Machine-learning estimates, not calculations

monoclinic ZrO2 (P2_1/c), defect pair of the vanadium interstitial and tin replacing zirconium / ML-HSE06 (remark: shallow levels aren't counted) / Ec − ε(2+/+) 2.09 eV
Hf0.5Zr0.5O2 in hafnia's polar orthorhombic form, with Hf and Zr in alternate (001) planes, nearest-neighbor pair of a vacancy on the O site and a Na atom occupying a Hf site / ML-predicted HSE06 / defect-pair binding energy for Na_Hf(-1) + v_O(+2) → Na_Hf–v_O(+1) 1.46 eV
polar orthorhombic HfO2, Re_Hf-Ni_i pair / ML-estimated HSE06 / binding energy of the pair in charge state -1 0.91 eV
4H-SiC, complex of a Cu interstitial and an O atom at an interstitial site / estimated HSE06 / energy released by the reaction Cu_i(+1) + O_i(0) → Cu_i–O_i(+1) 0.85 eV
wurtzite AlN, Zn at a site normally held by Al and a single As atom replacing N side by side / ML-estimated HSE06 / charge-neutral pair binding energy 1.63 eV
diamond cubic Si (Fd-3m), Cl at an interstitial site and an interstitial Na atom side by side / surrogate HSE06 / pair binding energy at total charge +1 0.31 eV
wurtzite GaN (P63mc), Zn substituting for Ga and a single Re atom replacing Ga on neighbouring sites / ML-estimated HSE06 / stabilization energy of the pair in Re_Ga(+2) + Zn_Ga(-1) → Re_Ga–Zn_Ga(+1) 1.06 eV